Y5Mo2C7 in P422; ML-DFT (r2SCAN); ωp: 1.61 eV
AlAuZnCa in Cmc2_1, no. 36; ML-DFT (r2SCAN); ωp: 4.80 eV
Ba2Pd3Ni in Pmm2; ML-DFT (r2SCAN); ωp: 2.23 eV
CuFeCr2La2P2N2 in P2/m, no. 10; ML-DFT (r2SCAN); ωp: 1.52 eV
Rh4CaSi2 in P4/mmm, no. 123; ML-DFT (r2SCAN); ωp: 4.36 eV
SiIn2Ga2 in P4/mbm, no. 127; ML-DFT (r2SCAN); ωp: 7.69 eV
Hf4CuS8 in F-43m, no. 216; ML-DFT (r2SCAN); ωp: 2.58 eV
VMnRuGe in F-43m; ML-DFT (r2SCAN); ωp: 1.46 eV
Pd3Fe6Ga3Nd in Pm, no. 6; ML-DFT (r2SCAN); ωp: 3.36 eV
Pd7AgZr6Mg2 in Pm, no. 6; ML-DFT (r2SCAN); ωp: 2.67 eV
ordered Hf0.2Zr0.8Co in P3m1, no. 156; ML-DFT (r2SCAN); ωp: 2.78 eV
Pd2HgGaBa in C2/m, no. 12; ML-DFT (r2SCAN); ωp: 3.91 eV